Estimates, from a fitted model

For each compound: ML-estimated elastic stiffness constant C33 [GPa]; ML-estimated atomic volume Ω [Å³]; ML-estimated Debye temperature Θ_D [K]; ML-estimated heat conductivity [W m⁻¹ K⁻¹]
InGa2: 78 21.3 179 56
TmNi2B2N: 326 10.43 416 20
Mo5SiC2: 421 12.48 503 18
Yb4Sm3Tl3Te6Se6: 63 30.4 159 0.79
Ta0.24Nb2.76Br8 (space group R-3m): 51 25.9 174 1.2
Tl3AsTe3: 29.6 32.5 98.0 0.37
Mn3Pd: 182 14.43 347 16
K2Pr2NbAsO9: 149 15.40 372 1.2
K6PbO5: 78 19.70 270 1.6
Pr0.9O0.1: 74 31.3 170 8
B2O5Si: 195 10.45 748 10
HoNi2B2O (space group I4/mmm): 309 10.72 452 20
Nb2PO6: 190 12.50 473 2.9
Mg0.99Al0.01O2H2: 53 8.18 588 15
Ta2Al2CdBi2O12: 244 12.27 391 1.4
FeSb3I9Cl3: 19.5 37.6 114 0.44